# ML estimates for real and hypothetical materials (not calculations)

Sc5SiO4 (I4/m), neutral missing oxygen atom (VO), O-rich chemical potentials by ML-r2SCAN -> formation energy 6.17 eV
Ca3Sc2O6 (I4/mmm), neutral missing calcium atom (VCa), Ca-rich chemical potentials by ML-r2SCAN -> formation energy 7.71 eV
MnAl (P4/mmm), neutral missing aluminum atom (VAl), Al-rich chemical potentials by ML-r2SCAN -> formation energy 2.62 eV
BaSb2O6 (Cmcm), neutral O vacancy, O-rich by ML-r2SCAN -> formation energy 3.46 eV